Surrogate-model predictions for real and hypothetical materials (not first-principles results).

LaNiIrIn2 (P4/nmm) by ML-r²SCAN → interband ε2 (0.5 eV) 68
Ti2AgSb3 (P-4m2) by ML-r²SCAN → interband ε2 (0.5 eV) 39.1
Sr7Ni2 (P-3m1, #164) by ML-r²SCAN → interband ε2 (0.5 eV) 61
V3Co3As4P (F-43m, #216) by ML-r²SCAN → interband ε2 (0.5 eV) 29.3
MgZnPd2Pt2Au10 (Immm) by ML-r²SCAN → interband ε2 (0.5 eV) 68
Ni3BaFe2O8 (R-3m) by ML-r2SCAN+U → interband ε2 (0.5 eV) 13.9
Ba2PdTi (R3m) by ML-r2SCAN+rVV10 → interband ε2 (0.5 eV) 48
Sr3LuSi3SnRh3 (R3m, #160) by ML-r²SCAN → interband ε2 (0.5 eV) 30.5
Ca4Ag3In (Pmm2) by ML-r²SCAN → interband ε2 (0.5 eV) 81
Rh5InP2 (Immm, #71) by ML-r²SCAN → interband ε2 (0.5 eV) 52
Nb5Zn4Cu (Pmm2, #25) by ML-r²SCAN → interband ε2 (0.5 eV) 74
ZrPtNi5 (P4/mmm, #123) by ML-r²SCAN → interband ε2 (0.5 eV) 63
Si4AuAlN2 (P-6m2, #187) by ML-r²SCAN → interband ε2 (0.5 eV) 9.4
TaPtCuSi (F-43m) by ML-r²SCAN → interband ε2 (0.5 eV) 9.8
Ta3CrGa2C2 (P3m1, #156) by ML-r²SCAN → interband ε2 (0.5 eV) 39.8
Hf2Ti2Sb3P (Immm, #71) by ML-r²SCAN → interband ε2 (0.5 eV) 49
Nd16AlIn3Si3P9 (C2, #5) by ML-r²SCAN → interband ε2 (0.5 eV) 31.4
CaAu9Zn2 (I4_1/amd, #141) by ML-r²SCAN → interband ε2 (0.5 eV) 141
BaGaSn (P2_1/c, #14) by ML-r²SCAN → interband ε2 (0.5 eV) 16.1
YZr3TiNi6Ag (C2/m, #12) by ML-r²SCAN → interband ε2 (0.5 eV) 72
BaPt4In12 (Im-3, #204) by ML-r2SCAN+rVV10 → interband ε2 (0.5 eV) 103
Tb2Sc2Ge2H3 (I4/mmm, #139) by ML-r²SCAN → interband ε2 (0.5 eV) 15.1
FeNiSn (Fd-3m, #227) by ML-r²SCAN → interband ε2 (0.5 eV) 32.1
LaFe4Ru (P-4m2, #115) by ML-r²SCAN → interband ε2 (0.5 eV) 60